Estimates, from a fitted model

Columns: ML-estimated lattice constant a [Angstrom]; ML-estimated melting temperature [kelvin]; ML-estimated enthalpy of formation [eV/atom]
Nd₇W₇O₃₀ (R-3) 7.8 1829 -2.97
Dy₃GaCuSe₇ (P6₃) 9.7 1449 -1.52
KCu2P2 (I4/mmm) 4.01 1121 -0.38
Ga5Sn (F-43m) 8.9 421 -0.02
CsP₃Se₂O₁₂ (P6₃) 8.1 838 -1.90
Nd₃MnP₅ (P6₃/mcm) 8.3 1705 -1.29
Fe0.29Co0.71 (Fm-3m) 3.48 1667 -0.06
Ca₃.₅Lu₀.₅Bi₃ (I-43d) 9.8 1602 -0.96
ZnB₉Pt (R-3m) 5.62 1943 -0.16
YbRh2Ge2 (I4/mmm) 4.11 1735 -0.87
La₃Co₂₉Ge₄B₁₀ (P4/nmm) 10.6 1612 -0.33
Sr₃LaRhO₆ (R-3c) 9.3 2092 -2.82
V₇Mn (I4/mmm) 4.15 1911 -0.07
Sr₂Ga₄AsAu₃ (P-4m2) 4.51 1138 -0.60
Nb1.1Cr1.9 (Fd-3m) 7.0 2065 -0.02
MnPdF₆ (R-3) 5.08 750 -2.06
KGa(CN)₄ (I4₁/a) 8.1 373 0.02
BaNi₁.₇₅N₀.₂₅B₂ (I4/mmm) 4.33 1651 -0.38
Ni₄MnPB₁.₉₂Pd₀.₀₈ (I4/mcm) 6.7 1426 -0.41
Ba₀.₆₅Sr₀.₃₅LiF₃ (Pm-3m) 4.06 1180 -3.81
LuAl₃B₃ (P6₃/mmc) 3.83 1812 -0.43
Ti3Pt0.55Au0.45 (Pm-3n) 5.23 1743 -0.55
Tl₆Zn₈OF₃₂ (R-3) 7.4 945 -2.25
Ba₄Mn₃B₃CO₁₅ (P6₃) 10.0 1491 -2.72
BaTi₀.₈₃Zr₀.₁₇O₃ (Pm-3m) 4.10 2020 -3.47
YNi₁.₈₆Mn₃.₁₄ (P6/mmm) 5.98 1397 -0.24
Fe0.97Mn0.03O2H2 (P-3m1) 3.35 840 -1.21
Rb(CoP)2 (I4/mmm) 3.73 1387 -0.61
Ta3Fe0.9S5.82Se0.18 (P6322) 6.08 1652 -1.13
Ni₁.₉₄Mg₀.₀₆GeO₄ (Fd-3m) 8.5 2029 -1.66
Li₂BiCu (F-43m) 6.5 946 -0.37
LuPt (I213) 4.82 2338 -1.18